README: all listed values are machine-learned estimates of what the stated method would give and should not be cited as calculations or measurements. Some random noise has been added.

Going by estimated HSE06, the binding energy (separated minus paired, all defects neutral) for a defect pair in bixbyite In2O3 with Zn occupying one In site next to the Zr_i defect should be 3.65 eV.
For the neutral binding energy (referenced to the two isolated neutral defects, positive if pairing is favoured) for the N-on-Te substitution as a nearest neighbour of Pt on the Cd sublattice in CdTe (F-43m), the estimated HSE06 value is about 1.0 eV.
Estimated HSE06 puts the neutral binding energy (referenced to the two isolated neutral defects, positive if pairing is favoured) for the 1NN complex of substitutional Hf on the Al site with the La-on-Al substitution in zinc-blende AlAs at 0.3 eV.
Note on one Be atom in place of a host Al atom and the Na interstitial side by side in AlN (P63mc): defect binding energy (pair and separate parts all uncharged, positive means bound) with estimated HSE06 is about 5.37 eV.
For the neutral binding energy (referenced to the two isolated neutral defects, positive if pairing is favoured) of the first-neighbour pair formed by the Bi-on-Zn substitution and one S atom in place of a host Se atom in ZnSe, estimated HSE06 yields 0.31 eV.
According to estimated HSE06, the binding energy for the nearest-neighbour pair of interstitial Pt and H at a site normally held by O in Hf0.5Zr0.5O2 in hafnia's polar orthorhombic form, with Hf and Zr in alternate (001) planes (remark: all defects neutral) equals about 4.80 eV.
The estimated HSE06 defect-defect binding energy for a single Zn vacancy directly beside F at a site normally held by Se in zinc-blende ZnSe (remark: all defects neutral) is 2.8 eV.
The estimated HSE06 functional places the pair dissociation energy (energy needed to split the neutral pair into isolated neutral defects) for the 1NN complex of an extra vanadium atom between lattice sites with the Cl_O substitutional defect in litharge-type SnO at about -1.0 eV.
In this work, the binding energy (cost of moving the two defects far apart, all species neutral) for B at a site normally held by Mg next to one Sb atom in place of a host O atom in rock-salt MgO at the estimated HSE06 level is 6.2 eV.
Within estimated HSE06, the pairwise binding energy for the Na interstitial and Zn substituting for Sn in adjacent positions in the litharge-type SnO lattice (remark: all defects neutral) comes to 1.49 eV.
At the estimated HSE06 level, the neutral complex binding energy for Cr on the Zn sublattice in the first coordination shell of a single P atom replacing Zn in zinc-blende ZnSe is about 1.1 eV.
